Rough figures, taken from calculations and perturbed at random.

Approximate DFT-HSE06 predicts the metastable trap level Et − Ev (3+/2+) for Ti_Si-Si_C in 4H-carborundum (P6₃mc, hexagonal) to be about 0.90 eV.
If approximate DFT-HSE06 is used for V_In-N_P in ZB indium monophosphide (remark: N_P–v_In can rearrange into a lower defect; v_In can rearrange into a lower defect), the resulting binding energy of the complex ((N_P-V_In)′′′ from N_P× + V_In′′′, positive = bound) is 0.4 eV.
Approximate DFT-HSE06 predicts the migration barrier along [1 -1 0] for interstitial Ru (Ruᵢ) diffusion in tin(IV) oxide (P4₂/mnm, tetragonal, rutile, q = +3, unpaired electrons: 1) (remark: r2SCAN's barrier changed by -0.32 eV from the smaller supercell to the larger, so it may not be converged in the cell's size; If the spin changes on the way, to 3 unpaired electrons, the barrier in r2SCAN could be as low as 1.95 eV; If the spin changes on the way, to 3 unpaired electrons, the barrier in HSE06 could be as low as 2.03 eV) to be 2.2 eV.
As for the β-Al₀.₇₅In₀.₅Ga₀.₇₅O₃/β-Al₀.₇₅Ga₁.₂₅O₃ heterojunction, pseudomorphic on β-Ga₂O₃(−201), the conduction band discontinuity ΔEc (positive if higher in β-Al₀.₇₅Ga₁.₂₅O₃) with approximate dielectric-dependent hybrid with spin–orbit coupling comes out at about 0.34 eV.
The approximate DFT-r2SCAN functional places the E_seg (relative to bulk GaAs) for a substitutional Si impurity (Ga or In site) at the In₀.₅Ga₀.₅P/GaAs(001) interface (0.78×10¹⁴/cm²) at about -0.2 eV.
Method: approximate DFT-r2SCAN; property: energy of segregation from the silicon interior to the interface; structure: interstitial Br at the Ge/Si(001) interface (0.84×10¹⁴/cm²); value: -0.4 eV.
The table lists the approximate r2SCAN+rVV10 interfacial work of separation for P6₃/mmc AgAlO₂(10-10) on top of P-4m2 Ga₂AsP(100) [zincblende (110)] as about 0.38 J m⁻².
Checked the approximate r2SCAN (Ansatz, on VASP's structure) E_seg relative to the bulk for Ga for Si in plane 1 (site 3, with 1 Ti and 3 Si as neighbours) at a contact of amorphous Ti0.33Si0.67 on Si, sample 4 and got -1.0 eV.
The approximate HSE06 with spin–orbit coupling value of the valence band discontinuity ΔEv (positive if higher in In₀.₀₆₂₅Al₀.₉₃₇₅As) for the In₀.₀₆₂₅Al₀.₉₃₇₅As/In₀.₅₆₂₅Al₀.₄₃₇₅As₀.₃₇₅P₀.₆₂₅ heterojunction, pseudomorphic on GaAs(110) is -0.01 eV.
For the trap depth Ec − Et (0/−) of Fe on Ga's site next to interstitial N in wurtzite GaN (P63mc), approximate DFT-HSE06 yields about 0.63 eV.
